Estimates, from a fitted model

# ML-estimated formation enthalpy [eV/atom]; ML-estimated melting point [K]; ML-estimated isotropic shear modulus [GPa]; ML-estimated thermal conductivity λ [W/(m K)]; ML-estimated Youngs modulus [gigapascals]
SmFe0.62Co0.38O2.982, -2.8 1900 78 3.32 201
KBaF3 [Pm-3m], -3.7 1300 19.5 2.31 49.3
AgGe12, 0.05 670 31.7 14.5 81
Co2RhO4, -1.2 1700 55 5.8 150
MnSr, 0.07 1100 12.1 3.57 29.8
AlAuB, -0.15 1300 64 51 167
Ag2SiTe3 [Cc], -0.14 850 11.9 0.396 32.9
NaTl0.4Ga0.6 [Fd-3m], -0.17 640 12.8 10.0 32.7
Na3P2, -0.52 950 15.9 1.86 39.3
Sb0.98Mo0.02H2, 0.17 340 6.4 5.4 15.8
CoBr2W2O10, -1.3 940 27.2 1.92 69
TbCIO2, -2.2 1300 18.8 2.47 47.3
KSb2SeO2F11, -2.2 600 10.8 0.88 27.3
Ta2Li, 0.10 1900 53 24.9 136
K4SiSnF12, -3.2 850 12.0 1.53 29.4
HoMn2Co2Si6, -0.50 1600 105 6.4 256
MnIn, -0.02 1200 38.9 20.1 99
NiPt2, -0.07 1800 85 74 228
MoSeBr, -0.78 1300 31.2 3.80 79
V2N3, -0.8 1800 120 13.2 303
RePH4O4, -1.3 620 14.4 2.22 36.1
CsVBrF7, -2.4 460 6.8 0.77 17.5
DySb5, -0.42 1000 23.7 9.2 62
SiCu, -0.04 940 60 46.2 157
Cs7Tl3Te2S3, -1.0 860 5.9 0.437 15.4
MnBr, -0.8 1000 12.3 2.43 31.3
Mn2Bi, 0.03 1100 18.3 3.71 47.2
CaPbO3, -2.0 1700 58 2.77 144
Cu0.34Zn0.66Cr2S4, -0.9 1600 41.0 3.10 105
LiTlTe [Pnma], -0.65 820 10.0 0.63 25.3
InO2, -1.5 1800 65 13.0 175
ErTl3VCr15Se28, -0.76 1400 29.4 1.25 73